Estimates, from a fitted model

Columns: ML-estimated highest zone-centre phonon frequency [cm^-1]; ML-estimated bulk modulus [GPa]; ML-estimated linear thermal expansion coefficient [10⁻⁶/K]; ML-estimated Young's modulus E [GPa]
Ta2CrF13 797, 19.6, 21.9, 37.4
Rb0.46K0.54BeAs 601, 35.3, 20.0, 64
Rb2BH5 2395, 13.1, 36.9, 17.7
CuS2Br 400, 29.2, 17.1, 35.5
Te0.03PSe0.97 490, 14.2, 22.4, 21.3
SbBrO 554, 25.0, 23.5, 36.8
tetragonal NaAlH8N4 (P4/n) 3416, 24.2, 20.8, 39.6
KCu3Tl6S18 450, 24.6, 20.4, 31.4
Na0.6Li0.4ZnP 374, 52, 20.2, 93
Hf0.58Zr0.42SiO4 1031, 236, 3.3, 280
Ag2Zr0.3Ge0.7Te3 237, 32.5, 13.5, 32.1
Ba2CuCl2O2 484, 55, 19.3, 76
Na2B3C2 1483, 88, 13.8, 150
FeCo2HgI2Br6 283, 14.3, 22.8, 18.4
P6Br4O2 934, 12.0, 25.1, 21.4
SbCSe 1051, 16.8, 17.1, 25.1
Fe1.091Al1.7935V0.1145O4 806, 196, 5.7, 221
PtCSi 851, 218, 6.9, 253
CuO6 1217, 14.9, 25.4, 30.7
Cu3SnS3Cl 359, 58, 12.3, 58
C2RbZn (P42/mmc) 1799, 28.6, 20.4, 39.3
DyTi3.92Al8.08 364, 103, 12.0, 186
La3Fe5O12 729, 140, 8.6, 155
Cs0.7Rb0.3Er2Ag3Te5 170, 33.7, 18.4, 44.0
Cs1.94Rb0.06O 283, 18.1, 27.6, 16.8
Cs2SeCo2 329, 17.6, 26.2, 21.8
TmAsB4 984, 154, 6.1, 263
CdBa3Ta2S9 431, 61, 13.2, 66
Sm5Ni3C4 721, 114, 9.1, 121
rhombohedral PdFeO2 (R-3m) 682, 182, 7.0, 185
SrIr0.7Rh0.3O3 679, 167, 9.7, 128
V2CoS4 397, 95, 13.5, 121